Crystal; Symmetry; Functional; Conduction spin splitting [meV]
C12H18ZnN10O10P2; P-1; ML-r²SCAN+SOC; 0.0
Ba2BiYS5 (barium bismuth yttrium sulfide); No. 36; ML-r²SCAN+SOC; 38.4